Surrogate-model predictions

1. wurtzite GaN, single Li atom replacing Ga paired with Br at a site normally held by N at nearest-neighbour distance: ML-predicted HSE06 binding energy (positive if they attract) (Br_N(+2) + Li_Ga(0) → Br_N–Li_Ga(+2)) 1.71 eV
2. rutile TiO2, B_Ti substitutional defect next to one Co atom in an interstitial position: estimated HSE06 (remark: shallow levels aren't counted) thermodynamic charge transition level (+3/+2) from the valence band 0.49 eV
3. wurtzite ZnO [P63mc], Ti substituting for Zn with the N_O substitutional defect as its nearest neighbour: ML-HSE06 stabilization energy of the pair in N_O(-1) + Ti_Zn(+2) → N_O–Ti_Zn(+1) 1.71 eV
4. TaN [P-6m2], rhenium migration by the vacancy mechanism, WC-type, on N's site, paired with a vacancy of N: surrogate r2SCAN kinetic barrier to long-range diffusion 4.87 eV
5. Hf0.5Zr0.5O2 in hafnia's polar orthorhombic form, with Hf and Zr in alternate (001) planes, Sc atom occupying a Hf site beside La in place of one Zr atom: surrogate HSE06 (remark: shallow levels aren't counted) ε(0/-2) above the valence band maximum 1.26 eV
6. cuprite Cu2O, 1NN complex of the H interstitial with Hf occupying one Cu site: estimated HSE06 (remark: shallow levels aren't counted) location of ε(+2/+1) above the valence band edge 0.05 eV
7. hafnon, HfSiO4, extra Be atom between lattice sites next to La occupying one Si site: ML-predicted HSE06 binding energy at E_F = the conduction band's bottom -0.21 eV
8. monoclinic HfO2, K atom at an interstitial site next to interstitial Li: estimated HSE06 binding energy of the +2 complex -0.08 eV
9. InGaZnO4 [P2/m], Hf_Ga-La_Ga complex, an ordered alloy: estimated HSE06 (remark: shallow levels aren't counted) E(+2/+1) − E_VBM 0.08 eV
10. 4H-SiC, Hf on C's site next to interstitial N: surrogate HSE06 (remark: shallow levels aren't counted) ε(+2/+1) above the valence band maximum 0.74 eV
11. wurtzite AlN, P_Al-V_Al pair: ML-predicted HSE06 binding energy for P_Al(+2) + v_Al(-1) → P_Al–v_Al(+1) 2.01 eV
12. rutile SnO2, first-neighbour pair formed by a single Al atom replacing Sn and one Cu atom in an interstitial position: ML-HSE06 (remark: shallow levels aren't counted) +1/0 ionization level above the VBM 2.19 eV
13. orthorhombic Si2N2O, F substituting for O paired with an extra, interstitial Cu atom: ML-HSE06 reaction energy gain for F_O(+1) + Cu_i(+1) → F_O–Cu_i(+2) -0.69 eV
14. beta-Si3N4, complex formed by a nitrogen vacancy and an interstitial vanadium atom: ML-estimated HSE binding energy E_b for V_N′ + vanadium_i× ⇌ (V_N–vanadium_i)′ (energy released on pairing) 3.4 eV
15. low quartz (SiO2), Li-on-Si substitution directly beside Al on the Si sublattice: ML-predicted HSE06 binding energy (positive if they attract) (Al_Si(-1) + Li_Si(-3) → Al_Si–Li_Si(-4)) -2.41 eV
16. 2H-MoS2 [P63/mmc], first-neighbour pair formed by the W-on-Mo substitution and the As-on-Mo substitution: estimated HSE06 (remark: shallow levels aren't counted) ε(0/-1) above the valence band maximum 0.28 eV